cubic Sr2ErReO6 (Fm-3m), O vacancy migration, path: the easiest | ML-r²SCAN on a learned potential's paths | diffusion barrier: 1.24 eV
Sc2S3 (R-3m), Sc migration by the vacancy mechanism, charge: 3, path: the easiest | ML-r²SCAN+rVV10 on a learned potential's paths | diffusion barrier: 1.33 eV
orthorhombic Mg2HgTeSe2 (Cmc21), Mg vacancy migration, ion charge: 2, path: the easiest | ML-r²SCAN+rVV10 on a learned potential's paths | diffusion barrier: 0.69 eV
orthorhombic Cs4TaCr3OsO13 (Pnnm), Cr vacancy migration, ion charge: 3, path: the easiest | ML-r²SCAN on a learned potential's paths | diffusion barrier: 2.93 eV